amorphous Mo57Si43 oxynitride with 42% N was studied in ML-r²SCAN with HSE06's shift (remark: a learned potential made the glass; this method failed a lab check), where its predicted Tauc gap equals 3.17 eV.